| compound | symmetry | theory | estimated smallest direct band-gap energy E_g,dir [eV] |
|---|---|---|---|
| SrNiF4 | P-3c1 | ML-GW (G₀W₀@r2SCAN) | 7.6 |
| H22C25SeN2O7 | Cc | ML-r2SCAN+rVV10 | 2.3 |
| LiYO2 | Cm | ML-DFT-HSE06 | 6.1 |
| Ca2SnSe2S | P-3m1 | ML-DFT-HSE06 | 1.9 |
| AlAsSe4 | P21/c | ML-HSE06+D3 | 1.9 |
| CdZnAl4As4Te2 | Pmc21 | ML-DFT-HSE06 | 1.9 |
| Ga2SnO3 | P1 | ML-DFT-r2SCAN | 0.9 |
| RbLiSeO4 | P63 | ML-DFT-r2SCAN | 4.9 |
| MgTeO4 | I-4 | ML-DFT-HSE06 | 5.1 |
| Mg14AlSnTe17 | I4 | ML-HSE06+D3 | 0.9 |
| Ca2Hf4SbAs3O20 | Fmmm | ML-DFT-HSE06 | 4.5 |
| SiVO4 | P21/m | ML-DFT-HSE06 | 3.0 |
| Ba2N2YCu3O8 | P2221 | ML-DFT-HSE06 | 2.2 |
| Rb5GeP3 | Pnma | ML-DFT-HSE06 | 1.6 |
| Mg4BeS5 | C2/m | ML-DFT-HSE06 | 4.2 |
| NiZn3O3F5 | P2/m | ML-r2SCAN+rVV10 | 0.4 |